ML estimates for materials that may not exist (not simulated directly):

formula & space group & functional & result \\
\hline
Tm3InS & Pm-3m & ML-r2SCAN+rVV10 & E$_{f}$ -1.16 eV per atom \\
NiH$_{10}$As$_{4}$O$_{16}$ & P$\bar{1}$ & ML-r2SCAN+U & estimated E$_{gap}$ 4.00 eV \\